Learned estimates of DFT results for materials that may not exist (not simulated directly).

With ML-r2SCAN, we obtain for the NbBeSi(1 3 0) surface (Immm) a r2SCAN-calculated sulfur adsorption energy ΔE_S of -2.47 eV. With ML-r2SCAN+rVV10 with HSE06 band edges, we obtain for Fm-3m ScS(100) on Fm-3m RbF(100) (remark: this method failed a lab check) a Schottky barrier to the conduction band of 0.28 eV.